Estimated by a model fitted to DFT

Task: estimate the ML-estimated HSE06 result for interstitial Br atoms [-1] in ZnTe (F-43m) (zinc-blende).
Answer: migration energy 0.99 eV

Task: estimate the ML-estimated HSE06 result for substitutional P on the B site and B substituting for N on neighbouring sites in bulk hexagonal BN.
Answer: neutral complex dissociation energy 4.17 eV

Task: estimate the ML-estimated HSE06 result for the Si_Ga-Si_Ga pair in monoclinic Ga2O3.
Answer: energy released by the reaction Si_Ga(+1) + Si_Ga(+1) → Si_Ga–Si_Ga(+2) -0.3 eV

Q: What does ML-HSE06 give for the C_O-Sn_Y pair in bixbyite Y2O3?
A: The binding energy (positive if they attract) (C_O(-1) + Sn_Y(+1) → C_O–Sn_Y(0)) is 1.87 eV.

Q: What does ML-estimated HSE06 give for N on O's site next to interstitial C in bixbyite In2O3 (remark: shallow levels aren't counted)?
A: The ε(+5/+3) referenced to the valence band edge is 0 eV.

Task: estimate the estimated HSE06 result for S on Si's site next to interstitial Cr in silicon.
Answer: pair binding energy for a Fermi level at the valence band's top -0.11 eV

Q: What does ML-estimated r2SCAN give for interstitially diffusing W with charge +2 in SiC (4H)?
A: The rate-limiting migration barrier is 2.33 eV.

Task: estimate the ML-estimated r2SCAN result for vacancy-mediated Ti_Ga (V_Ga partner) in charge state -1 in GaSb (zinc-blende).
Answer: diffusion barrier 1.69 eV